Machine-learning estimates (not calculations).

Ag<sub>3</sub>RhY<sub>2</sub>Si<sub>4</sub> [P4<sub>2</sub>/nnm], neutral V<sub>Y</sub> center, Y-rich
functional: ML-DFT (r2SCAN)
defect formation enthalpy ΔH<sub>f</sub>: 4.29 eV

In<sub>9</sub>As<sub>8</sub>P [P1], neutral V<sub>P</sub> center, P-rich
functional: ML-DFT (r2SCAN)
defect formation enthalpy ΔH<sub>f</sub>: 2.61 eV